Estimates, from a fitted model

Columns: ML-estimated volume per atom [Å³]; ML-estimated rigidity [GPa]; ML-estimated melting point [K]; ML-estimated volume modulus [gigapascals]; ML-estimated total thermal conductivity [W/(cm K)]
Hf9Si8Ir2, 16.83 107 2663 175 0.130
ZnZr10P3, 19.61 69 2071 123 0.062
BaCaSi4O10, 13.77 43.7 1696 81 0.0186
BiSc6Te4, 24.5 32.9 1920 66 0.0289
Yb1.7Ni20.9Ag0.1B6, 10.35 84 1553 208 0.180
CdIAgS, 28.1 9.8 946 30.7 0.0050
Co2Mo3P2PbO14, 12.31 47.2 1366 99 0.0283
Li2MnWO6, 9.88 72 1399 113 0.0276
Co3Sn3As9SO4, 18.93 38.2 1085 61 0.0203
V3Ag (Pm-3n), 14.66 62 1520 159 0.062
Mn3Re2Si3, 12.74 103 1821 194 0.095
Ce2BrCN3, 18.36 30.9 1675 71 0.0361
Al8Ga4B, 16.58 34.1 696 80 0.54
Sr0.15Ba0.85Ag2O2, 18.17 22.2 1346 65 0.0079
Cu0.8Li1.2MnAl, 14.27 42.1 1022 62 0.269
Br3C6CrN3Ti15 (Pnma), 12.54 106 2349 179 0.084
CaTbC2O6F, 11.48 41.3 1350 95 0.0160
AgBi(TeSe3)2 (R-3), 28.0 13.1 704 32.6 0.00486
GaH8C4I3B, 16.62 4.84 444 9.5 0.0163
Gd2K3Cu9P7, 17.96 34.5 1288 68 0.087
CsTm2Ag3Te5, 30.8 17.2 1245 33.4 0.0054
Gd6NiI10, 36.5 11.5 1118 22.9 0.0067
CaCs3Ge4 (Pmmn), 37.0 8.9 957 16.6 0.0070
CsY2AgSe4, 27.9 23.3 1501 45.6 0.0105
La2CuGe, 26.6 23.3 1293 55 0.0157
Mg3TlCd7SbP6, 22.7 25.5 1106 59 0.0134
Ca3Bi6H2O13, 15.43 25.2 1199 46.2 0.0120
F4AuC2S2N3, 16.18 5.7 379 11.5 0.0164
CaLa2Mn2O8, 12.01 86 1977 157 0.0226
K3Mn20In14 (Pm-3m), 19.76 34.2 1166 56 0.071
CoFe2As2H2O10, 10.89 43.3 1097 86 0.0359
O5H3S, 10.24 10.5 343 18.3 0.0179